Estimated by a model fitted to DFT

Formula  Symmetry  System  Method  Remark  Result
InGaZnO4  P2/m  Be atom occupying a Zn site paired with a vacant Zn site, an ordered alloy  ML-estimated HSE06  shallow levels aren't counted  energy of the +2/+1 transition above the valence band top 0.32 eV
quartz-type GeO2  -  Mg atom occupying a Ge site beside a Be atom occupying a Ge site  ML-predicted HSE06  shallow levels aren't counted  energy of the -2/-3 transition above the valence band top 4.17 eV
bulk 2H-MoS2  -  1NN complex of an interstitial H atom with substitutional Sn on the Mo site  ML-predicted HSE06  shallow levels aren't counted  thermodynamic charge transition level (0/-1) from the valence band 0.06 eV
diamond cubic Si  Fd-3m  complex of one Li atom in an interstitial position and one Bi atom in place of a host Si atom at nearest-neighbour separation  ML-predicted HSE06  shallow levels aren't counted  location of ε(+1/0) above the valence band edge 0.94 eV
anatase TiO2  -  interstitial Cu beside Zn substituting for Ti  ML-HSE06  shallow levels aren't counted  transition level above valence band (+1/0) 1.02 eV
h-BN  P63/mmc  Se_N-Ta_B complex  surrogate HSE06  shallow levels aren't counted  energy of the +3/+2 transition above the valence band top 1.31 eV
2H-WS2  P63/mmc  nearest-neighbour pair of the O interstitial and a single Na atom replacing W  ML-HSE06  shallow levels aren't counted  0/-1 thermodynamic level (from VBM) 0.2 eV
sinoite (Si2N2O)  -  nearest-neighbor pair of substitutional I on the O sublattice and Ga replacing an O atom  ML-estimated HSE06  shallow levels aren't counted  transition level above valence band (+4/+3) 0.03 eV
HfO2  Pca21  Sc on Hf's site next to W on Hf's site  ML-estimated HSE06  shallow levels aren't counted  ε(-2/-4) − E_V 5.28 eV
4H-SiC  -  first-neighbour pair formed by Mo on the Si sublattice and the Ga_Si substitutional defect  surrogate HSE06  shallow levels aren't counted  energy of the +1/0 transition above the valence band top 1.17 eV
rhombohedral LaAlO3  -  Sb_La-Cr_i pair  estimated HSE06  shallow levels aren't counted  ε(+4/+3) above the valence band maximum 2.4 eV
SiGe, ordered as zinc blende (the real alloy is random)  -  Au atom occupying a Si site next to an extra, interstitial H atom  ML-predicted HSE06  shallow levels aren't counted  location of ε(0/-1) above the valence band edge 0.57 eV
monoclinic ZrO2  -  Ga at a site normally held by O with Ba at a site normally held by Zr as its nearest neighbour  estimated HSE06  shallow levels aren't counted  ε(-3/-4) above the valence band maximum 4.75 eV
β-Si3N4  -  Al_Si-As_N complex  ML-estimated HSE06  shallow levels aren't counted  +3/+2 level, VBM-referenced 0.37 eV
α-Al2O3  -  complex of hafnium replacing an aluminum atom and strontium on the aluminum site  estimated HSE06  shallow levels aren't counted  thermodynamic charge transition level (0/-1) from the valence band 7.2 eV
rock-salt MgO  -  Nb_Mg-V_Mg pair  surrogate HSE06  shallow levels aren't counted  transition level above valence band (+2/+1) 0.11 eV